Estimates, from a fitted model

# ML-estimated refraction index; ML-estimated band gap [eV]; ML-estimated formation enthalpy per atom [eV atom⁻¹]; ML-estimated rigidity modulus [GPa]
Cs3BAs2 = 2.32, 1.9, -0.47, 5.8
Al4ZnNi2H2O10 = 1.84, 4.0, -2.4, 95
Zn0.93Fe0.07Al2O4 = 1.77, 4.9, -3.1, 104
Rb5Mg2Nb3Cr3O21 = 1.92, 2.4, -2.4, 25.2
CoC4Cu2I2O4 = 2.02, 2.2, -0.58, 10.6
Zn0.0284Cd0.0006Hf0.029Al0.942N = 2.15, 5.6, -1.6, 117
Sr11Mn6Pt3O29 = 2.40, 1.6, -2.3, 63
Sm2ScSbO7 (#227) = 2.01, 4.6, -3.3, 93
KHoSi3O8 = 1.59, 7.0, -3.3, 38.0
CdSeO4 = 1.79, 4.1, -1.1, 27.4
Cs2SmMg3AgCl12 = 1.69, 5.2, -2.2, 10.6
CsCdI3 = 1.98, 3.3, -1.2, 6.6
Be3P2 = 2.95, 1.6, -0.49, 75
Rb3InS3 = 1.90, 3.2, -1.3, 8.8
Ce3N4 = 3.42, 1.5, -1.6, 65
MnH8N2F4 = 1.45, 5.8, -1.3, 14.3
K3La2Al4AgO11 = 1.78, 4.5, -3.0, 42.5
Al0.71Ga1.29O3 = 1.86, 5.8, -2.7, 102
K12HoHg3Sb7 = 3.05, 0.9, -0.55, 8.4
RbBaF3 = 1.42, 9.9, -3.6, 17.4
La2Cu0.25Pd0.75O4 = 2.33, 1.6, -2.9, 58
RbLaMgO3 (#198) = 1.83, 5.3, -3.0, 38.9
Mo0.98Sb0.02O2.941 = 2.34, 2.7, -1.9, 38.1
Ba5Ga2H18N6F16 = 1.53, 6.7, -2.0, 18.6
Cs2Cu2Cr3O12 = 1.93, 1.5, -1.7, 13.4
NaLiZrF6 = 1.41, 9.0, -3.7, 27.0
NaCrK2CO5 (#74) = 1.67, 3.3, -2.1, 31.0
Yb2Ni2O5 (#33) = 2.18, 3.0, -2.6, 69
Sr3Al1.89Cr0.11Ir6O18 = 2.01, 0.32, -1.8, 60
Li2Cu0.98Ba0.02I4H4O2 = 1.90, 2.8, -1.0, 7.5
La1.22Ti0.78O2.28N0.66 = 2.56, 2.5, -3.2, 83
Al0.1Ga0.9N = 2.30, 3.5, -0.8, 114